{"formula": "Nb2 Te1 (0001) surface", "sg": "P-3m1", "xc": "ML-r2SCAN+rVV10", "vacuum work function [eV]": 4.4}
{"formula": "lithium hexafluoroferrate", "sg": "Pna21", "xc": "ML-r2SCAN+U", "remark": "without LO-TO splitting", "highest phonon wavenumber at q = 0 (without LO–TO splitting) [cm-1]": 606}
{"formula": "Cu1 Ge4 Zr2 (132) surface", "sg": "Cmcm", "xc": "ML-DFT-r2SCAN", "vacuum work function [eV]": 4.4}
{"formula": "Ba3 Mo2 O9 Sc1", "sg": "Cm", "xc": "ML-r2SCAN+U", "remark": "without LO-TO splitting", "highest phonon wavenumber at q = 0 (without LO–TO splitting) [cm-1]": 774}